formula & space group & system & functional & remark & result \\
\hline
interface of In$_{0.25}$Ga$_{0.75}$As$_{0.75}$Sb$_{0.25}$ with In$_x$Al$_{1-x}$As (x = 0.25), coherently strained to (001)-oriented In$_{0.25}$Al$_{0.75}$As & - & - & ML-HSE06 with spin–orbit coupling & this method failed a lab check & electron barrier from the first layer into the second 0.57 eV \\
interface of Al$_{0.1875}$Ga$_{0.8125}$As$_{0.8125}$P$_{0.1875}$ with In$_{0.4375}$Al$_{0.25}$Ga$_{0.3125}$P, coherently strained to (110)-oriented GaAs$_{0.1875}$P$_{0.8125}$ & - & - & ML-HSE06 with spin–orbit coupling & this method failed a lab check & electron barrier from the first layer into the second -0.21 eV \\
HfZnAl & Cmmm & (110) surface & ML-r²SCAN+rVV10 & - & surface energy 2.02 J/m² \\
a-Se-Si-As (37 at.% Si and 21 at.% As, balance Se) & - & - & ML-r²SCAN+rVV10 & a learned potential made the glass & density 3.52 g/cm³ \\
aluminum antimonide & F$\bar{4}$3m, cubic & C-for-Sb substitution, under the most favorable growth conditions for the defect & ML-r²SCAN+rVV10 with HSE06 band edges & further charges may be stable & formation energy with Fermi level in mid gap 1.48 eV \\
N$_6$WZr$_3$ & Iba2, orthorhombic & - & ML-DFT (r2SCAN) & - & electronic permittivity by r2SCAN 9.0 \\
BiO$_9$V$_3$ & P2$_1$/m, monoclinic & - & ML-DFT (r2SCAN) & - & electronic permittivity 5.26 \\
amorphous W87Ba13 & - & - & ML-DFT (r2SCAN) & a learned potential made the glass; the modulus is about 15% above a fully relaxed glass's & Young's modulus 98 GPa \\
amorphous silicon bismuth oxide (Si$_{0.89}$Bi$_{0.11}$O$_{1.945}$) & - & - & ML-DFT (r2SCAN) & a learned potential made the glass & static dielectric constant 4.80 \\
Nb$_3$Ge/AlGaAs$_2$(110) Schottky contact & - & - & ML-r²SCAN with HSE06 band edges & this method failed a lab check & electron barrier 0.77 eV \\
Ca$_7$N$_6$Ti & Pbcn, orthorhombic & - & ML-DFT (r2SCAN) & - & hole mass 5.6 m_e \\
amorphous Ga oxynitride with 11% N & - & - & ML-r²SCAN+rVV10 & a learned potential made the glass & formation energy -1.84 eV/atom \\
interface of In$_{0.375}$Ga$_{0.625}$As$_{0.8125}$Sb$_{0.1875}$ with GaAs, coherently strained to (001)-oriented InP & - & - & ML-HSE06 with spin–orbit coupling & this method failed a lab check & hole barrier from the first layer into the second 0.05 eV \\
amorphous Si$_{0.9}$Al$_{0.1}$O$_{1.95}$/1L WSe$_2$ gate stack & - & - & ML-r²SCAN with hybrid band edges & a learned potential made the glass; this method failed a lab check & electron barrier 2.22 eV \\
LaAl3Te6 & I422 & Al vacancy, in the growth that favours it most & ML-r²SCAN with HSE06 band edges & further charges may be stable & formation energy with Fermi level in mid gap 1.40 eV \\
YB$_6$(110) deposited on cubic ZnS(111)A & - & - & ML-r²SCAN+rVV10 & this method failed a lab check & work of separation 1.42 J/m² \\
YTaO4 & C2/c & - & ML-DFT (r2SCAN) & - & mean linear thermal expansion at 300 K 8.8 ppm/K \\
Br$_4$GaInK$_2$ & Ama2, orthorhombic & - & ML-r²SCAN+rVV10 & - & hole mass 1.53 m_e \\
GeHfTe$_6$Y$_2$ & C2/m, monoclinic & - & ML-r²SCAN+rVV10 & - & bulk modulus 29.3 GPa \\
Ag$_4$Pt & C2/m, monoclinic & - & ML-DFT (r2SCAN) & - & shear modulus 36.9 GPa \\
corundum-structured Ga$_2$O$_3$(0001) covered by Fe(110) & - & - & ML-r²SCAN+rVV10 & this method failed a lab check & work of separation 1.73 J/m² \\
interface of Cd$_{0.25}$Mg$_{0.75}$Se$_{0.6875}$Te$_{0.3125}$ with Hg$_{0.0625}$Zn$_{0.125}$Cd$_{0.8125}$Se, coherently strained to (001)-oriented GaAs & - & - & ML-HSE06 with spin–orbit coupling & this method failed a lab check & electron barrier from the first layer into the second -0.91 eV \\
Cd$_{12}$Ga$_{17}$ & I$\bar{4}$3m, cubic & (310) face & ML-DFT (r2SCAN) & - & surface energy 0.51 J/m² \\
ClH$_8$NO$_4$SSe$_8$ & P$\bar{1}$, triclinic & - & ML-r²SCAN+rVV10 & - & hole mass 3.22 m_e \\
CGa$_2$MgN$_4$ & I$\bar{4}$2m, tetragonal & - & ML-hybrid DFT (HSE06) & - & electronic permittivity 4.39 \\
CoFe$_2$Nb$_2$Nd$_2$O$_{12}$ & P1, triclinic & - & ML-r²SCAN+U & 4f levels left out & estimated band gap 2.05 eV \\
Nb$_3$Ga/InGaP$_2$(001) Schottky contact & - & - & ML-r²SCAN with HSE06 band edges & this method failed a lab check & electron barrier 0.77 eV \\
amorphous In47Sn22Ca21W10 oxide & - & - & ML-r²SCAN+rVV10 & a learned potential made the glass & formation energy -2.09 eV/atom \\
PuI3·6H2O & P2/c & - & ML-hybrid DFT (HSE06) & - & estimated band gap 3.31 eV \\
crystalline Y$_3$Ti deposited on amorphous Al$_2$O$_3$ & - & - & ML-DFT (r2SCAN) & a learned potential made the glass & unrelaxed work of separation 4.36 J/m² \\
Ba$_9$Se$_8$Sn$_4$Yb$_3$ & P$\bar{6}$2m, hexagonal & - & ML-r²SCAN+rVV10 & without LO-TO splitting & highest zone-center phonon 178 cm⁻¹ \\
interface of KNbO$_3$ with Sr$_x$Pb$_{1-x}$TiO$_3$ (x = 0.5), coherently strained to (001)-oriented BaZrO$_3$ & - & - & an ML model of a dielectric-dependent hybrid with spin–orbit coupling & this method failed a lab check & hole barrier from the first layer into the second -0.36 eV \\